the GeO₂(100) (rutile type)–Nb(110) interface was studied in ML-r²SCAN+rVV10 with HSE06 band edges, where its electron barrier equals 0.1 eV.
Within ML-r²SCAN, Sc₂Pa₄Si₂Sn₄O₂₁ (P-3m1) is found to have a mean electron effective mass of 13 m_e.
Within ML-r²SCAN+rVV10 with HSE06 band edges, hexagonal GaN(11-20) grown on cubic CsPbCl₃(100) is found to have a valence offset (film less substrate) of -1.1 eV.
Within ML-r²SCAN, Al₂RuO₅ (Cmcm) is found to have a mean linear thermal expansion at 300 K of 5 ppm/K.
Ca3LaH8 (Pm-3m) was studied in ML-r²SCAN, where its plasma energy in r2SCAN equals 2.7 eV.
Within an ML model of a dielectric-dependent hybrid+SOC, NaSbO₃/CaSnO₃, coherently strained to (001)-oriented BaZrO₃ (remark: this method failed a lab check) is found to have an electron barrier from the first layer into the second of 1.4 eV.
Within ML-HSE06+SOC, Al0.1875Ga0.8125As0.5625P0.4375/Hg0.625Cd0.375S on Zn0.0625Mg0.9375Se(001) (remark: this method failed a lab check) is found to have a hole barrier from the first layer into the second of 0.7 eV.
Ca₂NiBi (Pnma) was studied in ML-r²SCAN+rVV10, where its bulk modulus equals 44 GPa.
HfIrZn (Pnma) was studied in ML-r²SCAN, where its plasma frequency equals 4.0 eV.
HfSi₂/F-terminated diamond(111) was studied in ML-r²SCAN, where its interface energy equals -4.2 J/m².
Within ML-HSE, RbKCO₃ (P2₁/m) is found to have an estimated band gap of 5.6 eV.
Within an ML model of a dielectric-dependent hybrid+SOC, BiAl₀.₅Sc₀.₅O₃/KTa₀.₇₅Nb₀.₂₅O₃, coherently strained to (001)-oriented KTaO₃ (remark: this method failed a lab check) is found to have an electron barrier from the first layer into the second of -0.4 eV.
Within ML-HSE, Cs₂Zr₃(O₂)₄ (C2/c) is found to have an estimated band gap of 4.9 eV.
Within ML-r²SCAN with HSE06's shift, amorphous Sb10Ti16Te74 (remark: a learned potential made the glass; this method failed a lab check) is found to have an estimated Tauc gap of 0.8 eV.
a film of hexagonal PbI₂(0001) [4H polytype] on monoclinic As₂Se₃(010) was studied in ML-r²SCAN+rVV10 (remark: this method failed a lab check), where its work of separation equals 0.2 J/m².
CaCuVO4F (P-1) was studied in ML-GGA-PBEsol, where its bulk modulus equals 85 GPa.